Machine-learning estimates for possibly hypothetical materials

Crystal & Space group & System & Method & Remark & (0/−) thermodynamic transition level above the valence band edge [eV] \\
\hline
B$_{4}$C (tetraboron carbide) & #166 & Al replacing C (Al$_{\mathrm{C}}$) & ML-HSE06 & further charges may be stable & 1.95 \\
AlAs & F-43m & Se on As's site & ML-HSE06 & further charges may be stable & 2.26 \\
Ag$_{2}$NaPS$_{4}$ & #82 & Ag vacancy (V$_{\mathrm{Ag}}$) & ML-r2SCAN with HSE06 band edges & further charges may be stable & 0.28 \\
Ag$_{2}$BeSiS$_{4}$ & #14 & Be vacancy (V$_{\mathrm{Be}}$) & ML-HSE06 & further charges may be stable & 0.60 \\